Surrogate-model predictions

formula; space group; system; theory; remark; result
corundum (Al2O3); -; lutetium–titanium defect pair (Lu_{Al}–Ti_{Al}); surrogate HSE06; shallow levels aren't counted; transition level above valence band (0/-1) 6.01 eV
monoclinic HfO2; P21/c, No. 14; titanium–copper defect pair (Ti_{Hf}–Cu_{i}); ML-predicted HSE06; shallow levels aren't counted; transition level above valence band (-2/-3) 5.66 eV
beta-SiC; -; beryllium–copper defect pair (Be_{C}–Cu_{i}); surrogate HSE06; shallow levels aren't counted; transition level above valence band (0/-1) 1.03 eV
wurtzite AlN; P63mc, No. 186; arsenic–hafnium defect pair (As_{N}–Hf_{Al}); estimated HSE06; shallow levels aren't counted; transition level above valence band (+2/+1) 0.74 eV